Learned estimates of DFT results (not calculations)

According to ML-r2SCAN, Ga₃Zr₈Si₅Te₈ (Pm) has an absorptive part of the interband relative permittivity at 3 eV of 15.4.
At the ML-r2SCAN level, InAu8Al2 (C2/m) shows an absorptive part of the interband relative permittivity at 3 eV of 8.7.
According to ML-r2SCAN, Ca₂Pd₃AgGa₄ (P4̄m2) has an absorptive part of the interband relative permittivity at 3 eV of 4.00.
According to ML-r2SCAN, Ni₂Pt₆Ga (C2/m) has an absorptive part of the interband relative permittivity at 3 eV of 12.6.